Estimated by a model fitted to DFT

Crystal  System  Theory  Remark  Result
polar orthorhombic HfO2  Sc atom occupying a Hf site beside Ag replacing a Hf atom  ML-HSE06  shallow levels aren't counted  -1/-2 charge-state transition energy above the VBM 1.25 eV
hafnon, HfSiO4  Sb substituting for Hf immediately neighbouring the Re-on-Si substitution  ML-predicted HSE06  shallow levels aren't counted  location of ε(-1/-2) above the valence band edge 5.74 eV